Output of a DFT surrogate for known or invented materials (not calculations).

At the ML-DFT (r2SCAN) level, NaCaIrH₆ (sodium calcium iridium hydride) (F4̄3m, no. 216) shows an effective mass of a hole (m*h) of 20.7 m_0.